Machine-learning estimates, not calculations

crystal  space group  system  method  remark  result
HfO2  Pca21  Ag at a site normally held by Hf in the first coordination shell of K at an interstitial site  estimated HSE06  shallow levels aren't counted  thermodynamic 0/-1 level above the valence band 1.46 eV
4H-SiC  P63mc  B on C's site next to interstitial Be  ML-predicted HSE06  -  binding energy of the +1 complex 2.05 eV